These notes report only estimates from a machine-learned model of what the named methods would give, not calculations or measurements. Some random noise has been added.

With exchange and correlation described by estimated DFT-HSE06, the binding energy (cost of moving the two defects far apart, all species neutral) for the nearest-neighbour pair of manganese occupying one Mo site and carbon on the Se sublattice in single-layer molybdenum diselenide is 1.0 eV.
The short answer is that the estimated DFT-HSE06 E$_{bind}$ for neutral pair from neutral constituents (positive = bound) for the Cu interstitial next to H on a lattice site ($\mathrm{Cu_{i}}$–$\mathrm{H_{Ge}}$) in Ge is about 2.30 eV.
Result for Be incorporated on the Si sublattice complexed with P incorporated on the Ge sublattice in zinc-blende SiGe (chemically ordered alloy), estimated DFT-HSE06 level, E_bind for neutral pair from neutral constituents (isolated defects minus complex): 2.1 eV.
Result for the ZnAsV complex in silicon-I (remark: all defects neutral), estimated DFT-HSE06 level, cumulative binding energy: 3.4 eV.
Estimated DFT-HSE06 predicts the complex binding energy (neutral pair from neutral constituents, > 0 is attractive) for a Nb–Ni defect pair (Nb_i–Ni_i) in monoclinic HfO2 (P21/c) to be about -0.2 eV.
Q: What is the estimated DFT-HSE06 binding energy of the complex for neutral defects (energy cost of separating the pair) for a complex of a Cl-for-O substitution and a Zn-for-Ti substitution in rutile TiO2? A: 3.73 eV.
For one tellurium atom in place of a host Si atom at the buried interface of zinc (hcp)-covered SiGe (110) (remark: an idealized interface), the best-site segregation energy at the estimated DFT-r2SCAN level of theory is -2.0 eV.
The short answer is that the estimated DFT-r2SCAN work of separation for an overlayer of palladium (001) on alumina (11-20) (corundum type) with chlorine at a coverage of 0.89 ML at the buried interface (remark: not checked against measurements) is 0.2 J m-2.
Checked the estimated DFT-r2SCAN relaxed adhesion energy (work per area to split the interface, minimized over which surface keeps the impurity) for the silver (111)/ruthenium diboride-structured osmium diboride (210) boundary decorated with 6.3e14 atoms/cm² of hydrogen (remark: not checked against measurements) and got about 0.8 J m-2.
Q: What is the estimated DFT-HSE06 Eb (neutral pair from neutral constituents, positive means attraction) for an Y(In)-Re(In) pair in InP (indium monophosphide)? A: 0.47 eV.
